Estimated by a model fitted to DFT

estimated HSE06 gives a defect pair of beryllium substituting for silicon and nitrogen substituting for silicon in 4H-SiC (P63mc) (remark: shallow levels aren't counted) a trap level E_t − E_v (-/2-) of 2.95 eV.
ML-predicted HSE06 predicts that Sb on Ga's site next to interstitial Ni in zinc-blende GaAs (F-43m) has a pair binding energy (> 0 is attractive) for E_F at the CBM of 0.17 eV.
estimated HSE06 predicts that a defect pair of iodine substituting for oxygen and tin substituting for gallium in beta-Ga2O3 (C2/m) has a pair binding energy (> 0 is attractive) for neutral pair from neutral constituents of -0.77 eV.
estimated HSE06 gives Cd on Ga's site next to Zn on Ga's site in wurtzite GaN (P63mc) a pair binding energy (> 0 is attractive) for E_F at the VBM of 0.43 eV.
ML-HSE06 gives a defect pair of calcium substituting for indium and gallium substituting for indium in bixbyite In2O3 (Ia-3) a pair binding energy (> 0 is attractive) for neutral pair from neutral constituents of 0.36 eV.
ML-predicted HSE06 gives interstitial tin (Sn_i) diffusion in zircon-type ZrSiO4 (doubly positive) a migration barrier of 0.79 eV.
ML-estimated HSE06 predicts that a defect pair of interstitial hafnium and lithium in an interstitial position in HfZrO4 (Pc) (ordered alloy) (remark: shallow levels aren't counted) has a trap level E_t − E_v (0/-) of 4.89 eV.
estimated HSE06 predicts that a defect pair of carbon substituting for oxygen and tin substituting for silicon in sinoite (Si2N2O) (remark: shallow levels aren't counted) has a trap level E_t − E_v (2-/4-) of 6.2 eV.
ML-estimated HSE06 predicts that Ba migration by the interstitial mechanism in GeO2 (P42/mnm) (rutile, charge +2) has a migration barrier of 1.62 eV.
estimated HSE06 predicts that a defect pair of lanthanum substituting for gallium and copper in an interstitial position in zinc-blende GaP has a pair binding energy (> 0 is attractive) for La_Ga⁰ + Cu_i⁺ -> (La_Ga-Cu_i)⁺ of 0.25 eV.
ML-predicted HSE06 gives F on O's site next to interstitial N in α-quartz SiO2 (P3221) a pair binding energy (> 0 is attractive) for E_F at the CBM of -0.2 eV.
ML-r2SCAN predicts that interstitial cobalt (Co_i) diffusion in anatase TiO2 (singly positive) has a migration barrier of 0.86 eV.
ML-HSE06 gives Mn on Al's site next to interstitial Be in α-Al2O3 (R-3c) (remark: shallow levels aren't counted) a trap level E_t − E_v (0/-) of 6.75 eV.
ML-estimated HSE06 gives a defect pair of tantalum substituting for hafnium and copper in an interstitial position in monoclinic HfO2 (remark: shallow levels aren't counted) a trap level E_t − E_v (3+/2+) of 2.09 eV.
ML-estimated HSE06 gives C on Si's site next to interstitial Si in diamond cubic Si (Fd-3m) a pair binding energy (> 0 is attractive) for neutral pair from neutral constituents of 1.39 eV.
ML-estimated HSE06 gives Na on La's site next to Zr on La's site in rhombohedral LaAlO3 (R-3c) a pair binding energy (> 0 is attractive) for Na_La⁺ + Zr_La⁺ -> (Na_La-Zr_La)²⁺ of 0.18 eV.
ML-predicted HSE06 gives a defect pair of a missing gallium atom and a missing gallium atom in InGaZnO4 (P2/m) (ordered alloy) a pair binding energy (> 0 is attractive) for V_Ga³⁻ + V_Ga²⁻ -> (V_Ga-V_Ga)⁵⁻ of -1.28 eV.
ML-HSE06 predicts that a defect pair of niobium substituting for scandium and silicon substituting for oxygen in cubic Sc2O3 has a pair binding energy (> 0 is attractive) for Nb_Sc⁺ + Si_O²⁻ -> (Nb_Sc-Si_O)⁻ of 1.95 eV.
estimated HSE06 gives a defect pair of silver substituting for tungsten and hydrogen in an interstitial position in tungstenite (WS2) (P63/mmc) a pair binding energy (> 0 is attractive) for Ag_W²⁻ + H_i⁺ -> (Ag_W-H_i)⁻ of 1.63 eV.
ML-estimated r2SCAN gives interstitial tellurium (Te_i) diffusion in β-Si3N4 (net charge 0) a migration barrier of 0.16 eV.
ML-HSE06 predicts that a defect pair of sulfur substituting for oxygen and lithium in an interstitial position in monoclinic ZrO2 (P21/c) has a pair binding energy (> 0 is attractive) for S_O²⁺ + Li_i⁺ -> (S_O-Li_i)³⁺ of -0.12 eV.
estimated HSE06 gives a defect pair of yttrium substituting for calcium and zirconium substituting for calcium in CaF2 (Fm-3m) a pair binding energy (> 0 is attractive) for Y_Ca⁺ + Zr_Ca⁺ -> (Y_Ca-Zr_Ca)²⁺ of -0.17 eV.
surrogate HSE06 predicts that Hf on Y's site next to interstitial Co in cubic Y2O3 (Ia-3) (remark: shallow levels aren't counted) has a trap level E_t − E_v (2+/+) of 3.96 eV.
ML-HSE06 predicts that a defect pair of calcium substituting for aluminum and chromium in an interstitial position in 2H-AlN has a pair binding energy (> 0 is attractive) for Ca_Al⁻ + Cr_i²⁺ -> (Ca_Al-Cr_i)⁺ of 1.6 eV.
surrogate HSE06 gives a defect pair of silver substituting for zinc and manganese in an interstitial position in wurtzite ZnO (remark: shallow levels aren't counted) a trap level E_t − E_v (+/0) of 2.15 eV.